A machine-learned model estimated all of the following values to approximate the stated functional; they are not calculations or measurements. Some random noise has been added.

For the defect-pair binding energy (all species neutral, positive for attraction) for a defect pair in SiGe, ordered as zinc blende (the real alloy is random) with S at an interstitial site next to Sc at a site normally held by Si, the surrogate HSE06 value is about 1.8 eV.
With exchange and correlation described by surrogate HSE06, the total binding energy (fully separated minus clustered, neutral charge states throughout) for a vacancy decorated with one As and two Al on adjacent substitutional sites in Ge is 2.68 eV.
Surrogate HSE06 | one Cl atom in an interstitial position bound to the Te3V complex in silicon (remark: all defects neutral) | interstitial-to-cluster binding energy | about 2.9 eV
The entry for an extra Au atom between lattice sites in the first coordination shell of an extra H atom between lattice sites in Ge records the surrogate HSE06 binding energy (neutral pair relative to its separate neutral parts, positive if bound) as about 1.2 eV.
Density functional theory with surrogate HSE06 puts the defect binding energy (pair and separate parts all uncharged, positive means bound) for a vacant lattice site in the first coordination shell of a substitutional Ta atom in Ge (Fd-3m) at about 2.43 eV.
The surrogate HSE06 result for the pair stabilization energy (energy saved by combining two neutral defects into a neutral complex) of the 1NN complex of Co on the Si sublattice with interstitial O in silicon is 0.6 eV.
System: a vacancy decorated with one Mg and two Te on adjacent substitutional sites in germanium (remark: all defects neutral); functional: surrogate HSE06; overall binding energy: 6.0 eV.
For the Cr interstitial in the first coordination shell of In occupying one Si site in Si (Fd-3m), the binding energy (cost of moving the two defects far apart, all species neutral) expected from surrogate HSE06 is 1.54 eV.
For the trap binding energy (last interstitial only, all species neutral, positive if trapped) of Si (Fd-3m) containing a single Cr interstitial attached to a complex of one vacancy and one Mg on adjoining lattice sites, surrogate HSE06 yields 2.3 eV.
For the SbV cluster in silicon with the Cl_i defect attached, we find the surrogate HSE06 sequential binding energy (energy with which the preformed neutral cluster holds one further neutral interstitial) to be 3.3 eV.
Based on surrogate HSE06, the total neutral-cluster binding energy for a dopant-vacancy complex of composition Be2V in germanium is estimated at 1.26 eV.
Result for the dopant-decorated vacancy AsZn2V in germanium, surrogate HSE06 level, total binding energy (fully separated minus clustered, neutral charge states throughout): 3.3 eV.
Going by surrogate HSE06, the neutral complex binding energy for the Cu-on-Ge substitution in the first coordination shell of Pd occupying one Ge site in SiGe, ordered as zinc blende (the real alloy is random) should be 0.2 eV.
For a system consisting of one Hf atom in an interstitial position bound to a vacant site bordered by one As in substitutional positions in germanium (remark: all defects neutral), the surrogate HSE06 incremental interstitial binding energy is 3.22 eV.
Surrogate HSE06 puts the pair dissociation energy (energy needed to split the neutral pair into isolated neutral defects) for a defect pair in Ge (Fd-3m) with substitutional F next to the Pd-on-Ge substitution at 1.9 eV.
Method: surrogate HSE06; property: total complex binding energy (summed formation energies of the neutral constituents minus that of the neutral cluster); structure: a dopant-vacancy complex of composition B2In2V in Si; value: 4.7 eV.
